Q: What does ML-r²SCAN and r²SCAN+rVV10 give for Cs4K8Cl6O3 (space group Cc)?
A: The static relative permittivity is 7.7.

Task: estimate the ML-r²SCANh result for LuAu2ScS4 (lutetium gold scandium sulfide) (space group Pmc21, No. 26).
Answer: static relative permittivity 13.2